{"formula": "MgNbB4 (310) surface", "sg": "Immm, No. 71", "xc": "ML-r2SCAN+rVV10", "surface energy [J m-2]": 2.97}
{"formula": "NiPd3S4 (120) surface", "sg": "P4_2/m, No. 84", "xc": "ML-r2SCAN", "surface energy [J m-2]": 0.91}
{"formula": "RaZnHf2O6", "sg": "P4/mmm", "case": "(110) surface", "xc": "ML-r2SCAN", "surface energy [J m-2]": 1.18}
{"formula": "(PO)(BF4)", "sg": "Pnma, No. 62", "case": "(201) face", "xc": "ML-r2SCAN+rVV10", "surface energy [J m-2]": 0.12}